Estimated by a model fitted to DFT

wurtzite GaN (P63mc), one Mo atom in place of a host Ga atom and Mg occupying one Ga site side by side | surrogate HSE06 (remark: shallow levels aren't counted) | transition level for +2/+1 relative to the VBM 1.23 eV
Si (Fd-3m), arsenic migration by the vacancy mechanism, diamond-cubic, on Si's site, paired with a vacancy of Si, charge +1 | ML-predicted HSE06 | energy barrier for diffusion (excluding formation) 1.36 eV
bixbyite In2O3 (Ia-3), one Si atom in place of a host In atom and Li at a site normally held by In side by side | ML-HSE06 (remark: shallow levels aren't counted) | position of the 0/-1 level above the VBM 1.19 eV
baddeleyite-type HfO2, silicon on the hafnium site complexed with a vanadium interstitial defect | estimated HSE06 | E_bind (Si_Hf (q = 0) + vanadium_i (q = +1) ⇌ (Si_Hf–vanadium_i) (q = +1), energy released on pairing) 1.36 eV
4H-SiC, Si on C's site next to Zn on C's site | estimated HSE06 | binding energy (Fermi level at mid-gap) 0.45 eV
α-Al2O3, Cl atom at an interstitial site beside La substituting for Al | ML-predicted HSE06 | binding energy (attraction positive) for La_Al(+1) + Cl_i(+2) → La_Al–Cl_i(+3) 0.19 eV